The numbers that follow are not calculations or measurements: all are machine-learned estimates of what the specified method would give. Some random noise has been added.

The predicted dopant segregation energy for an interstitial Au atom at the interface that Si(001) forms with HfGe (FeB type) (remark: an idealized interface), using ML-r2SCAN, is about -2.64 eV.
Note that the ML-r2SCAN segregation energy for the W_i defect at the amorphous HfO2/Si(001) interface (remark: an idealized interface; a learned potential made the glass) is -0.1 eV.
The ML-r2SCAN data give the dopant segregation energy (positive if the dopant prefers the semiconductor interior to every interface site) for the TiAl/Si(110) interface with substitutional In on the Si site (remark: an idealized interface) as -1.4 eV.
Evaluating the segregation energy (final minus initial energy as the dopant leaves the semiconductor interior for the best interface site) for an interstitial S atom at the plane of contact between Zr5Si3 and Ge(110) (remark: an idealized interface) with ML-r2SCAN gives -2.63 eV.
For the Zn_Si substitutional defect at the V3Ge/SiGe(001) interface (remark: an idealized interface), the segregation energy (dopant energy at the best interface site minus that inside the semiconductor) expected from ML-r2SCAN is about -1.3 eV.
With exchange and correlation described by ML-r2SCAN, the interface segregation energy (lowest-energy interface site minus semiconductor bulk site) for the Zr interstitial located at the Si(001)/YGa6 (relaxed from COD 1523759) boundary (remark: an idealized interface) is about -1.91 eV.
Turning to a single Se atom replacing Si at the amorphous Al2O3/Si(001) interface (remark: an idealized interface; a learned potential made the glass), the ML-r2SCAN minimum segregation energy (interface minus semiconductor interior, at the most favourable site) amounts to -3.08 eV.
With the ML-r2SCAN functional, the segregation energy (negative when the best interface site is more stable than a site inside the semiconductor) for a substitutional Zn atom at an interface site in the TaGe2/Si(110) stack (remark: an idealized interface) works out to -1.75 eV.
Density functional theory with ML-r2SCAN puts the bulk-to-interface segregation energy for the V (bcc)/Si(110) interface with an interstitial Mn atom (remark: an idealized interface) at -3.2 eV.
The interfacial dopant segregation energy that ML-r2SCAN assigns to the PdGa5/Si(110) heterointerface hosting an interstitial Ru atom (remark: an idealized interface) is about -2.0 eV.
The ML-r2SCAN data give the minimum segregation energy (interface minus semiconductor interior, at the most favourable site) for the Cl_i defect at the junction of ZrCu5 (relaxed from COD 1524372) and Si(111) (remark: an idealized interface) as -2.0 eV.
Using ML-r2SCAN, we find that the segregation energy (energy change on moving the dopant from inside the semiconductor to its most stable interface site) for an extra S atom between lattice sites at the interface between Ni3Sn4 (relaxed from COD 2106093) and Ge(110) (remark: an idealized interface) is about -2.6 eV.
For substitutional Te where In meets Ge(111) (remark: an idealized interface), the ML-r2SCAN interfacial dopant segregation energy is about -1.7 eV.
